Formula	Functional	Remark	Interface separation energy [J/m^2]
Pb(001) in contact with Ta-terminated Ta₂AlC(0001)	ML-r2SCAN+rVV10	this method failed a lab check	2.6
Cd(0001) in contact with SrO(001)	ML-r2SCAN+rVV10	this method failed a lab check	0.7
Ag(111) in contact with Al-terminated Ta₂AlC(0001)	ML-r2SCAN+rVV10	this method failed a lab check	2.7
Pb(111) in contact with YF₃(010)	ML-r2SCAN+rVV10	this method failed a lab check	0.3